ML estimates for real and hypothetical materials (not calculations):

- triclinic NbWO₅ (space group #2): ML-HSEsol predicted VBM–CBM gap 1.14 eV
- triclinic SnZr₂O₇ (space group #2): ML-DFT-HSE06 predicted VBM–CBM gap 4.16 eV
- Ba4Na4Ga4Co3Cu (space group P-1): ML-DD-r2SCANH with spin-orbit coupling predicted VBM–CBM gap 0.56 eV
- trigonal K₆Te₂PtAu (space group #143): ML-DFT-HSE06 predicted VBM–CBM gap 1.31 eV
- orthorhombic Cr₂AuTe (space group #63): ML-DFT-HSE06 predicted VBM–CBM gap 0.00 eV
- orthorhombic silver gallium telluride (space group #33): ML-DFT-HSE06 predicted VBM–CBM gap 1.34 eV
- monoclinic C₁₁H₁₇NO (space group #5): ML-DFT-HSE06 predicted VBM–CBM gap 5.31 eV
- triclinic BeBi₁₃S₁₂NO₂₃ (space group #1): ML-DFT-HSE06 predicted VBM–CBM gap 2.15 eV
- monoclinic C₄H₁₄MgN₂O₁₀As₂ (space group #4): ML-DFT-HSE06 predicted VBM–CBM gap 6.28 eV
- triclinic C₃H₇N₁₁O₂ (space group #2): ML-DFT-HSE06 predicted VBM–CBM gap 3.97 eV
- Zn2AuSbO6 (space group P1): ML-DFT-HSE06 predicted VBM–CBM gap 2.77 eV
- orthorhombic Nb₃SeS₂Cl₉ (space group #44): ML-DFT-HSE06 predicted VBM–CBM gap 2.35 eV